Learned estimates of DFT results for real and hypothetical materials:

## AmNiCuTe₃ in Cmcm
ML-r2SCAN+rVV10 results
remark: without LO-TO splitting
highest-frequency Γ mode without LO–TO splitting: 194 cm-1

## Sr₂Ag₂CoO₂S₂ in I4/mmm
ML-HSEsol results
E_form: -1.5 eV atom⁻¹

## Ge₂VN₃ (001) surface in Immm
ML-r2SCAN results
work function φ: 4.4 eV

## amorphous Si60In14Ge13Ba13 oxide
ML-r2SCAN+rVV10 results
remark: a learned potential made the glass
density: 3.5 g cm⁻³

## glassy SiBBaOxNy (Si:B:Ba = 61:22:17, O:N = 82:18)
ML-r2SCAN+rVV10 results
remark: a learned potential made the glass
ΔE_form: -2.6 eV atom⁻¹

## AgCoTe in Pnma
ML-HSE06 results
estimated energy band gap: 0.0 eV

## yttrium oxytungstate (Y₂WO₆) in P2₁2₁2₁, Y-site Zr (ZrY)
ML-r2SCAN with HSE06 band edges results
remark: further charges may be stable
E(+1/0) - E_VBM: 3.9 eV

## Nd₂CuC₂O₈ in Cm
ML-r2SCAN results
bulk modulus B_0: 108 GPa

## Fe₂PdO₅ in P3₁12
ML-r2SCAN+U results
remark: without LO-TO splitting
highest-frequency Γ mode without LO–TO splitting: 676 cm-1

## Mn₂AlGa₃Co₆Ge₁₂ in Pn3̄m
ML-r2SCAN results
modulus of elasticity in shear: 53 GPa

## TiTaN₂ (001) surface in Cm
ML-r2SCAN results
work function φ: 3.5 eV

## AlAs₀.₀₆₂₅P₀.₁₈₇₅Sb₀.₇₅/Zn₀.₅Cd₀.₅Se₀.₂₅Te₀.₇₅ heterojunction on InP(001)
ML-HSE06 + SOC results
remark: this method failed a lab check
hole barrier from AlAs₀.₀₆₂₅P₀.₁₈₇₅Sb₀.₇₅ into Zn₀.₅Cd₀.₅Se₀.₂₅Te₀.₇₅: 0.3 eV

## amorphous Si60Mg20Sc20 oxynitride with 39% N
ML-HSE06 results
remark: a learned potential made the glass
estimated band gap including tail states: 4.2 eV

## crystalline TiTa electrode on a-Al₂O₃, with 2 O/nm² at the interface
ML-r2SCAN results
remark: a learned potential made the glass; this method failed a lab check
EWF: 3.9 eV

## CoSb in Pnma, (001) surface
ML-r2SCAN results
work function φ: 4.7 eV

## MgS0.6875Se0.3125/In0.25Al0.75As0.9375P0.0625 on Si(001)
ML-HSE06 + SOC results
remark: this method failed a lab check
hole barrier from MgS₀.₆₈₇₅Se₀.₃₁₂₅ into In₀.₂₅Al₀.₇₅As₀.₉₃₇₅P₀.₀₆₂₅: -2.0 eV